Machine-learning estimates, not calculations

With ML-estimated r2SCAN+rVV10, we obtain for TaMoN (001) on an YH2 (111) substrate a work of separation of 2.01 J/m².

With ML-estimated r2SCAN+rVV10, we obtain for the Mo (110)/Mo-ended Mo3Si (001) interface (remark: this method has passed no lab check, and failed one on pairs that react) a work of separation of 4.53 J/m².

Calculations on the Hf (0001)/MoB (112) interface with ML-estimated r2SCAN+rVV10 (remark: this method has passed no lab check, and failed one on pairs that react) yield a work of separation of 4.53 J/m².

With ML-estimated r2SCAN+rVV10, we obtain for Ru (0001) on a Tl2O (0001) substrate (remark: this method failed a lab check: work of separation) a work of separation of 1.55 J/m².